Estimates for ideal, clean interfaces

Task: estimate the ML-estimated r2SCAN+rVV10 result for Ta$_{3}$N$_{5}$(001) [Cmcm] on a ZnF$_{2}$(101) [P4$_{2}$/mnm] substrate.
Answer: work of separation 1.24 J/m2

Task: estimate the ML-estimated r2SCAN+rVV10 result for LaZn$_{5}$(10$\bar{1}$0) [P6/mmm] on a K(100) [Im$\bar{3}$m] substrate.
Answer: work of separation 0.94 J/m2

Task: estimate the ML-estimated r2SCAN+rVV10 result for Nb$_{4}$N$_{5}$(100) [I4/m] on a CuRhO$_{2}$(10$\bar{1}$4) [R$\bar{3}$m] substrate (remark: this method failed a lab check: work of separation).
Answer: work of separation 3.45 J/m2

Task: estimate the ML-estimated r2SCAN+rVV10 result for C2/m CuAl(001) on P4/nmm LaCuOS(102) (remark: this method failed a lab check: work of separation).
Answer: work of separation 1.69 J/m2

Q: What does ML-estimated r2SCAN+rVV10 give for LaSn$_{3}$(100) [Pm$\bar{3}$m] on a Ti$_{3}$AlC(100) [Pm$\bar{3}$m] substrate?
A: The work of separation is 2.31 J/m2.

Task: estimate the ML-estimated r2SCAN+rVV10 result for Cu2ZnGeS4 (110) with an Al (111) overlayer (remark: this method failed a lab check: work of separation).
Answer: work of separation 0.87 J/m2

Q: What does ML-estimated r2SCAN+rVV10 give for F-43m SiGe(110) on C2/c Y2MoO6(110)?
A: The work of separation is 0.68 J/m2.

Task: estimate the ML-estimated r2SCAN+rVV10 result for the interface between Re(0001) and LaPO$_{4}$(001) (remark: this method failed a lab check: a work of adhesion's change between two substrates).
Answer: work of separation 1.01 J/m2

Q: What does ML-estimated r2SCAN+rVV10 give for P63/mcm Y5Ge3(10-10) on F-43m LuNiSb(110) (remark: this method failed a lab check: work of separation)?
A: The work of separation is 2.17 J/m2.

Q: What does ML-estimated r2SCAN+rVV10 give for Pm-3m YMg(110) on P63/mmc NiSb(10-10)?
A: The work of separation is 2.38 J/m2.

Task: estimate the ML-estimated r2SCAN+rVV10 result for Mo$_{3}$Al$_{2}$C(100) [P4$_{1}$32] on a Pb(100) [Fm$\bar{3}$m] substrate.
Answer: work of separation 2.07 J/m2

Task: estimate the ML-estimated r2SCAN+rVV10 result for MoO$_{2}$(10$\bar{1}$) [P2$_{1}$/c] on an IrF$_{3}$(01$\bar{1}$2) [R$\bar{3}$c] substrate (remark: this method failed a lab check: work of separation).
Answer: work of separation 1.96 J/m2

Q: What does ML-estimated r2SCAN+rVV10 give for Co$_{2}$Si(001) [Pnma] on an InF$_{3}$(11$\bar{2}$0) [R$\bar{3}$c] substrate (remark: this method failed a lab check: work of separation)?
A: The work of separation is 1.4 J/m2.

Q: What does ML-estimated r2SCAN+rVV10 give for YSi$_{2}$(10$\bar{1}$1) [P6/mmm] on a Zr$_{3}$Si(110) [P4$_{2}$/n] substrate?
A: The work of separation is 3.24 J/m2.

Task: estimate the ML-estimated r2SCAN+rVV10 result for Fddd Sc2S3(001) on F-43m CuI(110).
Answer: work of separation 0.48 J/m2

Task: estimate the ML-estimated r2SCAN+rVV10 result for PbTe(111) [Fm$\bar{3}$m] on an AgScSe$_{2}$(10$\bar{1}$2) [P$\bar{3}$m1] substrate.
Answer: work of separation 0.45 J/m2

Task: estimate the ML-estimated r2SCAN+rVV10 result for Fm-3m Th(111) on Fddd TiSi2(010).
Answer: work of separation 2.7 J/m2

Q: What does ML-estimated r2SCAN+rVV10 give for SmRh(111) [Pm$\bar{3}$m] on a Li$_{2}$Se(110) [Fm$\bar{3}$m] substrate (remark: this method failed a lab check: work of separation)?
A: The work of separation is 1.2 J/m2.

Task: estimate the ML-estimated r2SCAN+rVV10 result for Ag(110) [Fm$\bar{3}$m] on a Fe(111) [Im$\bar{3}$m] substrate.
Answer: work of separation 2.52 J/m2

Q: What does ML-estimated r2SCAN+rVV10 give for NdSb(100) [Fm$\bar{3}$m] on a Pb(111) [Fm$\bar{3}$m] substrate?
A: The work of separation is 0.78 J/m2.

Task: estimate the ML-estimated r2SCAN+rVV10 result for ZrTe(10$\bar{1}$1) [P$\bar{6}$m2] on a CrB$_{4}$(001) [Pnnm] substrate.
Answer: work of separation 3 J/m2

Task: estimate the ML-estimated r2SCAN+rVV10 result for Ag2BaSnSe4 (010) with a Ta2C (0001) overlayer (remark: this method failed a lab check: work of separation).
Answer: work of separation 2.49 J/m2

Task: estimate the ML-estimated r2SCAN+rVV10 result for the interface between Mg(0001) and BaF$_{2}$(111) (remark: this method failed a lab check: a work of adhesion's change between two substrates).
Answer: work of separation 0.38 J/m2

Q: What does ML-estimated r2SCAN+rVV10 give for Pd(111) [Fm$\bar{3}$m] on a Li$_{3}$Sb(111) [Fm$\bar{3}$m] substrate (remark: this method failed a lab check: work of separation)?
A: The work of separation is 1.93 J/m2.

Task: estimate the ML-estimated r2SCAN+rVV10 result for Co(100) [Fm$\bar{3}$m] on a Cr$_{5}$B$_{3}$(101) [I4/mcm] substrate.
Answer: work of separation 5.5 J/m2

Q: What does ML-estimated r2SCAN+rVV10 give for P6/mmm TaB2(10-12) on I41/amd Mo2N(001)?
A: The work of separation is 4.53 J/m2.

Task: estimate the ML-estimated r2SCAN+rVV10 result for Fm-3m SnTe(110) on Pna21 BeSiN2(010).
Answer: work of separation 0.73 J/m2

Q: What does ML-estimated r2SCAN+rVV10 give for Cr(110) [Im$\bar{3}$m] on a Sb$_{2}$Te$_{3}$(0001) [R$\bar{3}$m] substrate (remark: this method failed a lab check: work of separation)?
A: The work of separation is 1.52 J/m2.

Task: estimate the ML-estimated r2SCAN+rVV10 result for B$_{6}$P(10$\bar{1}$1) [R$\bar{3}$m] on a SnSe(100) [Pnma] substrate.
Answer: work of separation 1.26 J/m2

Q: What does ML-estimated r2SCAN+rVV10 give for Pt(100) [Fm$\bar{3}$m] on an Ir$_{2}$P(110) [Fm$\bar{3}$m] substrate?
A: The work of separation is 4.22 J/m2.

Task: estimate the ML-estimated r2SCAN+rVV10 result for the interface between Ce(001) and WSi$_{2}$(110) (remark: this method has passed no lab check, and failed one on pairs that react).
Answer: work of separation 3.08 J/m2

Q: What does ML-estimated r2SCAN+rVV10 give for HoTl(100) [Pm$\bar{3}$m] on an Ir$_{2}$Si(010) [Pnma] substrate?
A: The work of separation is 4.04 J/m2.